GaNi$_3$ [I4/mcm] / ML-r²SCAN / real permittivity ε′ at 633 nm -11.3